These calculated values have been blurred a little, so none is exact

| Formula | Symmetry | System | Functional | Remark | Result |
|---|---|---|---|---|---|
| monoclinic HfO2 | P21/c | substitutional Y on the Hf site and the Lu-on-Hf substitution side by side | approximate HSE06 | - | charge-conserving binding energy for Lu_Hf(0) + Y_Hf(0) → Lu_Hf–Y_Hf(0) 0.94 eV |
| h-BN | - | first-neighbour pair formed by the B vacancy and the Al-on-B substitution | approximate HSE06 | Al_B–v_B(-2) has rearranged away from the named sites; v_B can rearrange into a lower defect | complex binding energy for total charge -2 2.55 eV |
| wurtzite AlN | - | Ca_Al-Zn_Al complex | approximate HSE06 | - | defect-pair binding energy for Ca_Al(+1) + Zn_Al(0) → Ca_Al–Zn_Al(+1) 0.36 eV |
| wurtzite GaN | P63mc | In occupying one Ga site in the first coordination shell of an interstitial Ga atom | approximate HSE06 | - | complex binding energy with E_F at the valence band's top 0.3 eV |
| hexagonal La2O3 | - | complex of a single H interstitial and Zr substituting for La at nearest-neighbour separation | approximate HSE06 | - | binding energy of the pair in charge state +2 0.64 eV |
| beta-Ga2O3 | - | first-neighbour pair formed by the V_Ga defect and substitutional Hf on the Ga site | approximate HSE06 | Hf_Ga–v_Ga can rearrange into a lower defect; v_Ga can rearrange into a lower defect | complex binding energy for total charge -2 1.34 eV |
| diamond cubic Si | - | nearest-neighbour configuration of S at a site normally held by Si and the Sb-on-Si substitution | approximate HSE06 | - | binding energy evaluated at mid-gap 0.72 eV |
| InGaZnO4 | P2/m | Al_Ga-Sn_In pair, an ordered alloy | approximate HSE06 | - | binding energy (positive if they attract) (between neutral defects) 0.16 eV |